Machine-learning estimates for materials that may not exist

## trigonal NiHf3S6 (space group P-31c)
ML-r2SCAN meta-GGA results
isochoric specific heat capacity (298 K): 0.288 J/(g K)

## monoclinic Nb3CuTe3S3 (space group P2/m)
ML-r2SCAN meta-GGA results
isochoric specific heat capacity (298 K): 0.281 J/(g K)

## orthorhombic NiIr2 (space group Cmcm)
ML-r2SCAN meta-GGA results
isochoric specific heat capacity (298 K): 0.162 J/(g K)

## BaGe(AlO3)2 (space group R-3)
ML-r2SCAN meta-GGA results
isochoric specific heat capacity (298 K): 0.490 J/(g K)

## orthorhombic LiWO2(PO4) (space group Pna2_1)
ML-r2SCAN meta-GGA results
isochoric specific heat capacity (298 K): 0.482 J/(g K)

## tetragonal MgHgCd2S4 (space group I-42m)
ML-r²SCAN+rVV10 results
isochoric specific heat capacity (298 K): 0.316 J/(g K)

## tetragonal Mn2C3Se4S4 (space group P4/mmm)
ML-r2SCAN meta-GGA results
isochoric specific heat capacity (298 K): 0.466 J/(g K)

## monoclinic In2Sn3S7 (space group P2_1/m)
ML-r2SCAN meta-GGA results
isochoric specific heat capacity (298 K): 0.346 J/(g K)

## tetragonal CoZrAsO6 (space group P4_2nm)
ML-r²SCAN+U results
isochoric specific heat capacity (298 K): 0.501 J/(g K)

## cubic AlC (space group Fm-3m)
ML-r2SCAN meta-GGA results
isochoric specific heat capacity (298 K): 0.900 J/(g K)

## tetragonal La12Al2Pt21 (space group I4/mcm)
ML-r2SCAN meta-GGA results
isochoric specific heat capacity (298 K): 0.147 J/(g K)

## triclinic Mg2CuTeO6 (space group P1)
ML-r²SCAN+U results
isochoric specific heat capacity (298 K): 0.552 J/(g K)

## hexagonal Mo5Ge3B (space group P6_3/mcm)
ML-r2SCAN meta-GGA results
isochoric specific heat capacity (298 K): 0.284 J/(g K)

## monoclinic KLiPoGeO5 (space group P2_1)
ML-r2SCAN meta-GGA results
isochoric specific heat capacity (298 K): 0.436 J/(g K)

## trigonal BeMg2N2 (space group P-3m1)
ML-r2SCAN meta-GGA results
isochoric specific heat capacity (298 K): 1.04 J/(g K)

## monoclinic Zn2FeF6 (space group C2/m)
ML-r²SCAN+U results
isochoric specific heat capacity (298 K): 0.643 J/(g K)

## orthorhombic TlO(OH) (space group Pnma)
ML-r²SCAN+rVV10 results
isochoric specific heat capacity (298 K): 0.285 J/(g K)

## SrIn2SiS6 (space group P1)
ML-r2SCAN meta-GGA results
isochoric specific heat capacity (298 K): 0.413 J/(g K)

## trigonal Tl2NbF6 (space group P-3m1)
ML-r2SCAN meta-GGA results
isochoric specific heat capacity (298 K): 0.330 J/(g K)

## rhombohedral AlGeAs (space group R3m)
ML-r2SCAN meta-GGA results
isochoric specific heat capacity (298 K): 0.383 J/(g K)

## orthorhombic Rb2Cu(CO3)2 (space group Fdd2)
ML-r2SCAN meta-GGA results
isochoric specific heat capacity (298 K): 0.523 J/(g K)

## RbTa(AsO4)2 (space group C2/m)
ML-r2SCAN meta-GGA results
isochoric specific heat capacity (298 K): 0.407 J/(g K)

## monoclinic Ca2AlScO6 (space group P2_1/c)
ML-r2SCAN meta-GGA results
isochoric specific heat capacity (298 K): 0.788 J/(g K)

## SrY4CuO8 (space group I41/amd)
ML-r²SCAN+U results
isochoric specific heat capacity (298 K): 0.452 J/(g K)

## monoclinic Ra4Ga2O7 (space group P2_1/c)
ML-r2SCAN meta-GGA results
isochoric specific heat capacity (298 K): 0.248 J/(g K)

## triclinic sodium manganese pyrophosphate (Na2MnP2O7) (space group P-1)
ML-r²SCAN+U results
isochoric specific heat capacity (298 K): 0.752 J/(g K)

## ZnSiSb2 (space group I-42d)
ML-r²SCAN+rVV10 results
isochoric specific heat capacity (298 K): 0.272 J/(g K)

## triclinic Tl2SiS4 (space group P-1)
ML-r2SCAN meta-GGA results
isochoric specific heat capacity (298 K): 0.273 J/(g K)

## Si2NiO5 (space group Cmc21)
ML-r2SCAN meta-GGA results
isochoric specific heat capacity (298 K): 0.654 J/(g K)

## monoclinic AmGa3(LaO3)4 (space group C2)
ML-r2SCAN meta-GGA results
isochoric specific heat capacity (298 K): 0.346 J/(g K)

## tetragonal Rb2PtI2Br4 (space group I4/mmm)
ML-r²SCAN+rVV10 results
isochoric specific heat capacity (298 K): 0.231 J/(g K)

## Li6PbO5 (space group I4mm)
ML-r2SCAN meta-GGA results
isochoric specific heat capacity (298 K): 0.671 J/(g K)